Learned estimates of DFT results for real and hypothetical materials (not first-principles results).

formula & space group & case & functional & remark & result \\
\hline
NaGd4S5 & I4/m, No. 87 & - & ML-HSE06 & - & predicted band gap 0.0 eV \\
amorphous SiO2/HfO2 interface modified by an oxide layer of 75 at.% Ag and 25 at.% Tc on a cation basis & - & - & ML-r²SCAN & a learned potential made the glass; this method failed a lab check; the HfO2 is largely crystalline & threshold voltage shift -0.77 V \\
Cu3Se2/SiGe(110) Schottky junction & - & - & ML-r²SCAN & - & γ_int 0.4 J/m² \\
Sr(111) on Nb2O5(100) (B-type pentoxide structure) & - & - & ML-r2SCAN+rVV10 & this method failed a lab check & work of separation 2.3 J/m² \\
MoO(SO4) & P21/m, No. 11 & - & ML-r2SCAN+U & - & ΔHf -1.7 eV per atom \\
amorphous Si64Ca36 oxide & - & - & ML-r2SCAN+rVV10 & a learned potential made the glass & tensile modulus 68 GPa \\
Sc5Ir4Au & P4/mmm & - & ML-r²SCAN & - & G-modulus 70 GPa \\
HfTcGaH2(130) surface & Cmcm, No. 63 & - & ML-r²SCAN & - & electron work function 4.3 eV \\
RuIn & Pnma, No. 62 & - & ML-r²SCAN & - & G-modulus 51 GPa \\
KGaNb4O12 & Pmn21, No. 31 & - & ML-HSE06 & - & predicted band gap 4.0 eV \\
CsK2VTe4 & Pmmm, No. 47 & temperature: 300 & ML-r2SCAN+rVV10 & - & direction-averaged phonon thermal conductivity of the isotopically pure crystal at 300 K from the Boltzmann transport equation with r2SCAN 0.29 W/(m K) \\
Sr2NiAuP & P4/mmm, No. 123 & - & ML-r²SCAN & - & unscreened plasma frequency 3.6 eV \\
HfTiSn2 & R-3m, No. 166 & neutral vacancy on the Sn sublattice (V_Sn), Sn-rich & ML-r²SCAN & - & energy of formation 1.8 eV \\
Co75Ta16P9 glass & - & - & ML-r²SCAN & a learned potential made the glass & mass per unit volume 10.6 g/cc \\
Au4ZnAl2Sn3 & P3m1, No. 156 & - & ML-HSE06 & - & predicted band gap 0.0 eV \\
CuSe2(101)/Ag2O3(110) interface & - & - & ML-r2SCAN+rVV10 with HSE06 band edges & this method failed a lab check & n-SBH 0.3 eV \\